# Predictions of a model fitted to DFT (not first-principles results)

* 1L-HfSe2 on a Nb2CS2 electrode: ML-r2SCAN+rVV10 work of adhesion W_adh for rigid separation 0.28 J/m^2
* Pnma NiGe(101)/Pmn21 AgCu2PS4(010) stack: ML-r2SCAN+rVV10 with HSE06 band edges (remark: this method failed a lab check) ΦBn 1.52 eV
* Th-Pb compound ThPb3 (Pm-3m, No. 221): ML-r2SCAN shear modulus of elasticity 18.6 GPa
* praseodymium oxybromide (P4/nmm, No. 129), N atom occupying an O lattice site (NO): ML-HSE06 (remark: further charges may be stable; 4f levels left out) (0/-) level relative to the valence band maximum 1.84 eV